Calculated results with some random noise added

approximate HSE06 predicts that the C_O-Fe_Ga complex in β-Ga2O3 (C2/m) (remark: the host may rearrange around C_O–Fe_Ga(+5); C_O–Fe_Ga(+5) may not be converged) has a +5/+3 level below the conduction band minimum of 2.33 eV.

approximate HSE06 gives an extra H atom between lattice sites in the first coordination shell of one C atom in place of a host B atom in BN (F-43m) an energy lowering upon pairing, C_B(+1) + H_i(+1) → C_B–H_i(+2) of -0.82 eV.